{"compound": "AlTi₇N₈", "space_group": "Fm3̄m", "method": "ML-DFT (r2SCAN)", "predicted band gap [eV]": 0.00}
{"compound": "Tl₆Cd₂Br₃Cl₇", "space_group": "Cm", "method": "ML-r2SCAN+rVV10", "predicted band gap [eV]": 2.96}
{"compound": "Li₂ScPaTe₄", "space_group": "P2/m", "method": "ML-r2SCAN+rVV10", "predicted band gap [eV]": 0.00}
{"compound": "Sr6Li3Ca6Al2B9O30", "space_group": "P21/c", "method": "ML-DFT (r2SCAN)", "predicted band gap [eV]": 5.28}
{"compound": "CuRhS₂", "space_group": "P2₁/m", "method": "ML-DFT (r2SCAN)", "predicted band gap [eV]": 0.77}
{"compound": "TmVN₄", "space_group": "Pbam", "method": "ML-DFT (r2SCAN)", "remark": "4f levels left out", "predicted band gap [eV]": 0.00}
{"compound": "La2CoNi3", "space_group": "R-3m", "method": "ML-DFT (r2SCAN)", "predicted band gap [eV]": 0.00}
{"compound": "C6H8HfO4S2", "space_group": "P21212", "method": "ML-r2SCAN+rVV10", "predicted band gap [eV]": 3.63}
{"compound": "Ga8SnO12F4", "space_group": "C2/m", "method": "ML-DFT (r2SCAN)", "predicted band gap [eV]": 2.94}
{"compound": "NaSn₂S₃", "space_group": "Immm", "method": "ML-r2SCAN+rVV10", "predicted band gap [eV]": 0.00}
{"compound": "TaIrB", "space_group": "P2₁/m", "method": "ML-DFT (r2SCAN)", "predicted band gap [eV]": 0.00}
{"compound": "CuAl₄O₇", "space_group": "Cmcm", "method": "ML-r2SCAN+U", "predicted band gap [eV]": 2.13}
{"compound": "Er₂TiCu₈S₁₅", "space_group": "P4̄m2", "method": "ML-r2SCAN+rVV10", "remark": "4f levels left out", "predicted band gap [eV]": 0.00}
{"compound": "Mn₅Pd₆Au", "space_group": "Immm", "method": "ML-DFT (r2SCAN)", "predicted band gap [eV]": 0.00}
{"compound": "Ag₈Pd(BSi₄Ti₄)₇(SiTi)₄", "space_group": "Pmm2", "method": "ML-DFT (r2SCAN)", "predicted band gap [eV]": 0.00}
{"compound": "Mg₄U₂Mn₅InPd₂", "space_group": "Cmcm", "method": "ML-DFT (r2SCAN)", "predicted band gap [eV]": 0.00}